1L Bi2Te3 in contact with ZrC (100)
functional: ML-r2SCAN+rVV10 with HSE06 band edges
remark: this method failed a lab check
n-type Schottky barrier height: -0.75 eV

1L BiOI in contact with In (001)
functional: ML-r2SCAN+rVV10 with HSE06 band edges
remark: this method failed a lab check
n-type Schottky barrier height: -0.42 eV

1L ZrS2 in contact with Ta2Se
functional: ML-r2SCAN+rVV10 with HSE06 band edges
remark: this method failed a lab check
n-type Schottky barrier height: 0.26 eV

1L Bi2Se3 in contact with TiS2
functional: ML-r2SCAN+rVV10 with HSE06 band edges
remark: this method failed a lab check
n-type Schottky barrier height: 0.35 eV

1L HfS2 in contact with Mo (110)
functional: ML-r2SCAN+rVV10 with HSE06 band edges
remark: this method failed a lab check
n-type Schottky barrier height: 0.41 eV

1L antimonene in contact with Pb (100)
functional: ML-r2SCAN+rVV10 with HSE06 band edges
remark: this method failed a lab check
n-type Schottky barrier height: 0.68 eV

1L BiOCl in contact with Pt (100)
functional: ML-r2SCAN+rVV10 with HSE06 band edges
remark: this method failed a lab check
n-type Schottky barrier height: 0.16 eV

1L ZrSe2 in contact with Hf (0001)
functional: ML-r2SCAN+rVV10 with HSE06 band edges
remark: this method failed a lab check
n-type Schottky barrier height: 0.36 eV

1L InSe in contact with VSe2
functional: ML-r2SCAN+rVV10 with HSE06 band edges
remark: this method failed a lab check
n-type Schottky barrier height: 1.05 eV

monolayer Bi2Te3 on CoSi2(111)
functional: ML-r2SCAN+rVV10 with HSE06 band edges
remark: this method failed a lab check
n-type Schottky barrier height: -0.57 eV

monolayer HfSe2 on RuAl(110)
functional: ML-r2SCAN+rVV10 with HSE06 band edges
remark: this method failed a lab check
n-type Schottky barrier height: 0.29 eV

monolayer PbI2 on Pd(110)
functional: ML-r2SCAN+rVV10 with HSE06 band edges
remark: this method failed a lab check
n-type Schottky barrier height: 0.88 eV